CaAl3NOF12 in R3m, #160 | ML-r²SCAN+rVV10 | conduction-band effective mass: 20.2 m0
Ga4Zr3O12 in P4/nbm, #125, (2 2 1)-oriented surface | ML-r²SCAN | valence band maximum below the vacuum level: 7.00 eV
Cs7SiAs7SeS14 in P1, #1 | ML-r²SCAN+rVV10 | conduction-band effective mass: 1.99 m0
KZnAsS4 in P42/mnm, #136 | ML-HSE | optical dielectric constant: 4.01
CaAg2Ge in Cmc21, #36 | ML-r²SCAN | electron-phonon resistivity at 300 K: 43.3 μΩ·cm
CaAl2As2 in P63/mmc, #194 | ML-r²SCAN+rVV10 | compression modulus: 65 GPa
Ba12Au5Sn in P4/mmm | ML-r²SCAN | Drude plasma frequency: 1.78 eV
glassy Ga2O3–Al2O3–SiO2 (45.4 mol% Ga2O3, 22.7 mol% Al2O3, 31.9 mol% SiO2) | ML-r²SCAN (remark: a learned potential made the glass) | ε_s: 8.9
monolayer GaSe on Ta2Se | ML-r²SCAN+rVV10 with HSE06 band edges (remark: this method failed a lab check) | electron Schottky barrier: 0.50 eV
Mn7SiTe4P7Se21 in P21/m, #11 | ML-r²SCAN and r²SCAN+rVV10 | optical dielectric constant: 7.91
Ti3GeO8 in C222, Al on Ti's site, in the growth that favours it most | ML-r²SCAN with HSE06 band edges (remark: further charges may be stable) | formation energy (E_F = E_g/2): 0.57 eV
LiAlSiS2Se2 in C2, (100) surface | ML-r²SCAN+rVV10 | γ_surf: 0.49 J/m2
RhPSe4 in P-1, #2 | ML-r²SCAN+rVV10 | valence-band hole effective mass: 1.73 m0
ordered PdGe0.5Si0.5 in P21/m, #11 | ML-r²SCAN | Drude plasma frequency: 5.25 eV
Zn3SiO in Pm-3m, #221, V_O migration, ion charge: -2, path: the easiest | ML-r²SCAN on a learned potential's paths | migration energy barrier: 1.71 eV
Al in Pt at 400 K | ML-r²SCAN | free energy of solute segregation to grain boundaries: -0.05 eV